{"compound": "melt-quenched amorphous Hf18.4Al12Ge4.9O64.7", "method": "ML-r2SCAN+rVV10", "remark": "a learned potential made the glass", "formation energy [eV/atom]": -3.28}
{"compound": "Zn2CoTa2O8", "space_group": "C2/c", "system": "zinc vacancy hopping, ion charge: 2, path: the easiest", "method": "ML-r2SCAN+U on a learned potential's paths", "migration barrier [eV]": 0.75}
{"compound": "LiO3", "space_group": "Imm2", "system": "neutral Va_{O}, oxygen-rich environment", "method": "ML-DFT-r2SCAN", "formation energy [eV]": 0.10}
{"compound": "HfPt3 on BP(110)", "method": "ML-DFT-r2SCAN", "interface energy [J/m²]": 1.93}
{"compound": "BaSi2O2N2", "space_group": "Pbcn", "system": "As_{Si}", "method": "ML-r2SCAN with HSE06 band edges", "remark": "further charges may be stable", "transition level above valence band (0/-1) [eV]": 3.44}
{"compound": "Sr2BN2", "space_group": "I4/mmm", "system": "(001) slab", "method": "ML-DFT-r2SCAN", "surface energy [J/m2]": 0.64}
{"compound": "Ba3OsN3", "space_group": "P6_3/m", "method": "ML-DFT-r2SCAN", "remark": "without LO-TO splitting", "highest zone-center phonon [cm-1]": 780}
{"compound": "Nb12In2Ni11Pt", "space_group": "P-3m1", "method": "ML-DFT-r2SCAN", "resistivity at 300 K [μΩ cm]": 128}